# Learned estimates of DFT results for materials that may not exist

[ML-HSE06] C15H9Br2ZrO3 (P-1): estimated band gap with spin-orbit coupling = 2.67 eV
[ML-r2SCAN] tetragonal CaPt2Al (P4/mmm, tetragonal): interband ε2 (1.5 eV) = 21.0
[ML-HSE06+SOC] In0.5Al0.1875Ga0.3125As/In0.4375Ga0.5625P heterojunction, (001) orientation, at the in-plane lattice constant of GaAs: estimated second layer's gap = 1.97 eV
[ML-r2SCAN] orthorhombic MgTiZr2N4 (Imma, orthorhombic): states at the Fermi level = 0.276 per eV per atom